Machine-learning estimates, not calculations

Within ML-estimated r²SCAN+rVV10, Mo2N(101) grown on Cs(100) is found to have an ideal work of separation (W_sep) of 1.1 J/m^2.
PtGe2(110) grown on GaSb(110) was studied in ML-estimated r²SCAN+rVV10 (remark: this method failed a lab check: work of separation), where its ideal work of separation (W_sep) equals 0.85 J/m^2.
P-6m2 WC(10-10) on Pm-3m LuPd(111) was studied in ML-estimated r²SCAN+rVV10, where its ideal work of separation (W_sep) equals 3.33 J/m^2.
Ga(001) grown on GaP(110) was studied in ML-estimated r²SCAN+rVV10 (remark: this method failed a lab check: work of separation), where its ideal work of separation (W_sep) equals 0.96 J/m^2.
Pt3Ge(101) grown on CaS(100) was studied in ML-estimated r²SCAN+rVV10 (remark: this method failed a lab check: work of separation), where its ideal work of separation (W_sep) equals 1.14 J/m^2.
Within ML-estimated r²SCAN+rVV10, InTe(100) grown on Ba2ZnN2(001) (remark: this method failed a lab check: work of separation) is found to have an ideal work of separation (W_sep) of 0.78 J/m^2.
Ta2Te3(20-1) grown on A15 W(110) was studied in ML-estimated r²SCAN+rVV10, where its ideal work of separation (W_sep) equals 1.59 J/m^2.
Within ML-estimated r²SCAN+rVV10, ScGe(001) grown on Zr(10-10) is found to have an ideal work of separation (W_sep) of 2.77 J/m^2.
Ta2C(10-10) grown on CoSi2(111) was studied in ML-estimated r²SCAN+rVV10, where its ideal work of separation (W_sep) equals 4.75 J/m^2.
ThN(111) grown on Ta(110) was studied in ML-estimated r²SCAN+rVV10, where its ideal work of separation (W_sep) equals 3.38 J/m^2.
Ru4Si3(001) grown on FePt(001) was studied in ML-estimated r²SCAN+rVV10, where its ideal work of separation (W_sep) equals 4.11 J/m^2.
Within ML-estimated r²SCAN+rVV10, R-3m NaYS2(10-14) on Pbca HfO2(010) is found to have an ideal work of separation (W_sep) of 0.99 J/m^2.
Within ML-estimated r²SCAN+rVV10, FeCo(110) grown on LaH2(110) is found to have an ideal work of separation (W_sep) of 2.15 J/m^2.
Within ML-estimated r²SCAN+rVV10, RuB2(110) grown on ErMg(100) is found to have an ideal work of separation (W_sep) of 3.6 J/m^2.
I41md NbAs(001) on Fm-3m HoN(100) was studied in ML-estimated r²SCAN+rVV10 (remark: this method failed a lab check: work of separation), where its ideal work of separation (W_sep) equals 3.99 J/m^2.
Within ML-estimated r²SCAN+rVV10, Nb(110) grown on RbSmSe2(0001) (remark: this method failed a lab check: work of separation) is found to have an ideal work of separation (W_sep) of 0.32 J/m^2.
BaAg2(121) grown on LaZn(110) was studied in ML-estimated r²SCAN+rVV10, where its ideal work of separation (W_sep) equals 1.32 J/m^2.
Within ML-estimated r²SCAN+rVV10, PdCoO2(01-12) grown on InSb(110) (remark: this method failed a lab check: work of separation) is found to have an ideal work of separation (W_sep) of 0.95 J/m^2.
Within ML-estimated r²SCAN+rVV10, Cu(100) grown on ScNi2(110) is found to have an ideal work of separation (W_sep) of 3.77 J/m^2.
MgAu(111) grown on ZrB12(111) was studied in ML-estimated r²SCAN+rVV10, where its ideal work of separation (W_sep) equals 2.62 J/m^2.
C2/m NbTe2(20-1) on P-3m1 CaMg2As2(0001) was studied in ML-estimated r²SCAN+rVV10 (remark: this method failed a lab check: work of separation), where its ideal work of separation (W_sep) equals 0.54 J/m^2.
Li2PdO2(011) grown on Ba3V2O8(0001) was studied in ML-estimated r²SCAN+rVV10, where its ideal work of separation (W_sep) equals 1.04 J/m^2.
Within ML-estimated r²SCAN+rVV10, SnO(001) grown on Mg2Si(110) is found to have an ideal work of separation (W_sep) of 0.38 J/m^2.
hexagonal NbN(10-12) grown on VN(100) was studied in ML-estimated r²SCAN+rVV10, where its ideal work of separation (W_sep) equals 3.48 J/m^2.
Within ML-estimated r²SCAN+rVV10, HfRu(100) grown on CoGe(110) is found to have an ideal work of separation (W_sep) of 4.31 J/m^2.
Ni2Si(001) grown on Zn2SnO4(100) [spinel (110)] was studied in ML-estimated r²SCAN+rVV10 (remark: this method failed a lab check: work of separation), where its ideal work of separation (W_sep) equals 2.11 J/m^2.
Ti6O(0001) grown on V(110) was studied in ML-estimated r²SCAN+rVV10, where its ideal work of separation (W_sep) equals 4.98 J/m^2.
Within ML-estimated r²SCAN+rVV10, BiO2(11-1) grown on BPO4(100) is found to have an ideal work of separation (W_sep) of 0.21 J/m^2.
I41/a SrMoO4(001) on Fm-3m K2O(111) was studied in ML-estimated r²SCAN+rVV10, where its ideal work of separation (W_sep) equals 0.28 J/m^2.
Ru(0001) grown on CdO(100) was studied in ML-estimated r²SCAN+rVV10 (remark: this method failed a lab check: work of separation), where its ideal work of separation (W_sep) equals 1.95 J/m^2.
Within ML-estimated r²SCAN+rVV10, the interface between Cu3Au(111) and PdSi(011) (remark: this method has passed no lab check, and failed one on pairs that react) is found to have a separation work of 2.66 J/m^2.
Within ML-estimated r²SCAN+rVV10, I4/mmm TiAl3(112) on Cm AlGa3N4(010) [wurtzite (11-20)] (remark: this method failed a lab check: work of separation) is found to have an ideal work of separation (W_sep) of 2.61 J/m^2.